Values estimated by a neural network for possibly hypothetical materials.

orthorhombic NH4VO2(HAsO4) (space group Pca21, orthorhombic)
functional: ML-r2SCAN+rVV10
hole mass: 9.9 m_e

cubic Mo3Ge (310) surface (space group Pm-3n, cubic)
functional: ML-r2SCAN+rVV10
work function: 4.42 eV

orthorhombic ZrTa3Re4 (112) surface (space group Pmmm, orthorhombic)
functional: an ML model of the study of adsorption in HSE06+D4 (starting from r2SCAN's structures)
adsorption energy of CO by HSE06+D4: -2.88 eV

monoclinic Lu12Ta2SbO22 (space group C2, monoclinic)
functional: ML-r2SCAN+rVV10
hole mass: 7.7 m_e

Ti2AlN(0001) [P63/mmc]/SrHfO3(010) [Pnma] interface
functional: ML-r2SCAN+rVV10 with HSE06 band edges
remark: this method failed a lab check
electron barrier: 1.31 eV

Al0.625Ga0.375As/Al0.8125Ga0.1875As0.8125P0.1875 on AlAs0.75P0.25(110)
functional: ML-HSE06+SOC
remark: this method failed a lab check
electron barrier from the first layer into the second: -0.14 eV

K2CeNp2S6 (space group C2/m)
functional: ML-HSE06
predicted band gap: 0.40 eV

Si–Sc–O glass (22.7 at.% Si, 12.8 at.% Sc and 64.5 at.% O)
functional: ML-HSE06
remark: a learned potential made the glass
predicted gap with tail states: 5.61 eV

BaCa2Te3 (space group P-3m1)
functional: ML-r2SCAN and r2SCAN+rVV10
electronic permittivity: 5.76

orthorhombic TaMn3Pd12 (space group Pmm2, orthorhombic)
functional: ML-r2SCAN
plasma frequency: 3.11 eV

tetragonal Li2BaGa2O2N2 (201) surface (space group P42/m, tetragonal), from the bulk band edges
functional: ML-r2SCAN
ionization energy: 3.90 eV

ZnScAlO4 (space group Cmcm), (001) surface, from the bulk band edges
functional: ML-r2SCAN
ionization energy: 5.95 eV

amorphous S19In31Se50
functional: ML-r2SCAN+rVV10
remark: a learned potential made the glass
formation energy: -0.50 eV/atom

zirconium in tantalum at 800 K
functional: ML-r2SCAN
free energy of segregation to grain boundaries: -0.52 eV

monoclinic Ca2MgTeO6 (010) surface (space group C2/m, monoclinic), from the bulk band edges
functional: ML-r2SCAN
ionization energy: 6.78 eV

HfRu(100) [Pm-3m]/CsN3(110) [I4/mcm] interface
functional: ML-r2SCAN+rVV10 with HSE06 band edges
remark: this method failed a lab check
electron barrier: 2.07 eV

trigonal YSiBO5 (01-12) surface (space group P3121, trigonal)
functional: ML-r2SCAN
surface energy: 1.04 J/m2

Os(10-10)/monolayer α-In2Se3 (tetrahedral In down) junction
functional: ML-r2SCAN+rVV10
unrelaxed work of separation: 4.05 J/m²

CoAl(110) on Ta2C(0001) (anti-CdI2 structure)
functional: ML-r2SCAN+rVV10
remark: this method failed a lab check
work of separation: 5.01 J/m²

In–Hf–Zn–O glass (24.7 at.% In, 9.4 at.% Hf, 5.1 at.% Zn and 60.9 at.% O)
functional: ML-r2SCAN+rVV10
remark: a learned potential made the glass
Young's modulus: 113 GPa

TiSnSe glass (atomic ratio Ti:Sn:Se = 14:5:81)
functional: ML-r2SCAN+rVV10
remark: a learned potential made the glass
density: 4.40 g/cm³

tetragonal Rb2SrBr5 (space group I4mm, tetragonal)
functional: ML-r2SCAN+U+rVV10
predicted band gap: 0.85 eV

monoclinic V6Ac4OSe (001) surface (space group Cm, monoclinic)
functional: ML-RPBE
adsorption energy of N by RPBE: -1.32 eV

monoclinic Rb2Ba3Cu2P2Se10 (space group C2/m, monoclinic), calculated at 300 K
functional: ML-r2SCAN+rVV10
isotopically pure lattice thermal conductivity: 0.41 W/(m K)

largely disordered PbRh/amorphous HfO2 interface, interfacial oxygen 2 nm⁻²
functional: ML-r2SCAN
remark: a learned potential made the glass; this method failed a lab check
effective work function: 4.98 eV

Sc(0001) on BaO-ended BaZrO3(001) (cubic perovskite structure)
functional: ML-r2SCAN+rVV10
remark: this method failed a lab check
work of separation: 1.23 J/m²

amorphous Ca64Mo18W18
functional: ML-r2SCAN
remark: a learned potential made the glass
formation energy: 0.32 eV/atom

triclinic C8H8ClN3S (space group P-1, triclinic)
functional: ML-r2SCAN+rVV10
mean electron effective mass: 5.4 m_e

orthorhombic Sc4TaCl6 (space group Pbam, orthorhombic)
functional: ML-r2SCAN+rVV10
formation energy: -1.82 eV/atom

GeSbSe glass (atomic ratio Ge:Sb:Se = 28:50:22)
functional: ML-r2SCAN with HSE06's shift
remark: a learned potential made the glass; this method failed a lab check
predicted Tauc gap: 0.27 eV

CsLi3Si4O10 (space group C2/m)
functional: ML-r2SCAN+rVV10
bulk modulus: 51.5 GPa

interface between Hf5Si3 and InAlAs2(110)
functional: ML-r2SCAN
interface energy: 0.69 J/m²